Estimates, from a fitted model

It is well established that the ML-estimated Debye temperature of Ca2PdSb3 (P6/mmm) is 242 kelvins.
Nb0.41V0.59Si (Fm-3m)'s ML-estimated Young's modulus is 285 GPa.